Properties predicted by machine learning for real and hypothetical materials (not first-principles results).

formula; space group; case; functional; result
InAlMg4Y2S10; Cmc21; at 300 K; ML-r²SCAN+rVV10; isotope-pure lattice thermal conductivity (LTC) 2.19 W/m·K
V6K2Si3GeO20; P21/m; -; ML-r2SCAN; directionally averaged lattice thermal conductivity κl at 300 K for a monoisotopic composition (Peierls–Boltzmann equation, r2SCAN) 2.73 W/m·K
In3NaRb2S6; Fm-3m; temperature: 300; ML-r²SCAN+rVV10; directionally averaged lattice thermal conductivity κl at 300 K for a monoisotopic composition (Peierls–Boltzmann equation, r2SCAN) 1.66 W/m·K
InZnAsS; R3m; -; ML-r2SCAN; directionally averaged lattice thermal conductivity κl at 300 K for a monoisotopic composition (Peierls–Boltzmann equation, r2SCAN) 8.6 W/m·K
NbO2F; Im-3; at 300 K; ML-r²SCAN+rVV10; isotope-pure lattice thermal conductivity (LTC) 4.2 W/m·K
I4Al2BiSb3; Cmcm; temperature: 300; ML-r²SCAN+rVV10; directionally averaged lattice thermal conductivity κl at 300 K for a monoisotopic composition (Peierls–Boltzmann equation, r2SCAN) 1.14 W/m·K
Li2W2O7; P-1; at 300 K; ML-r2SCAN; isotope-pure lattice thermal conductivity (LTC) 4.2 W/m·K
MgSe; P63mc; at 300 K; ML-r²SCAN+rVV10; isotope-pure lattice thermal conductivity (LTC) 25.1 W/m·K